compound & space group & method & longitudinal sound speed [km/s] \\
\hline
LiTiO5P & P-1, #2 & ML-DFT-r2SCAN & 7.3 \\
Au5Ir2Ag2Ta3Sr3 & F-43m, #216 & ML-DFT-r2SCAN & 3.6 \\
PtSnO4 & P-1, #2 & ML-DFT-r2SCAN & 5.7 \\
Bi3Nb4 & P6/mmm, #191 & ML-DFT-r2SCAN & 4.0 \\
Hf2ZrPtAu2Sc3 & Amm2 & ML-DFT-r2SCAN & 4.1 \\
ordered Mg2PtGe0.5Si0.5 & P-6m2, #187 & ML-DFT-r2SCAN & 5.1 \\
AgCuAl6 & I4/mmm, #139 & ML-DFT-r2SCAN & 5.6 \\
Mn6CBi & R-3, #148 & ML-DFT-r2SCAN & 4.1 \\
ordered PbBr0.5Cl1.5 & P3m1, #156 & ML-r²SCAN+rVV10 & 2.4 \\
HoV4Mo5 & P4/mmm & ML-DFT-r2SCAN & 5.2 \\
NbPdO3 & Imma, #74 & ML-DFT-r2SCAN & 5.9 \\
ORhSb2 & P-3m1 & ML-DFT-r2SCAN & 4.1 \\
Mn3CoRh12 & Pbam & ML-DFT-r2SCAN & 5.8 \\
CrNi6Al & P1 & ML-DFT-r2SCAN & 6.2 \\
Sr5As2O2 & Ima2, #46 & ML-r²SCAN+rVV10 & 4.4 \\
Sr3MgAu & Cmcm & ML-DFT-r2SCAN & 2.9 \\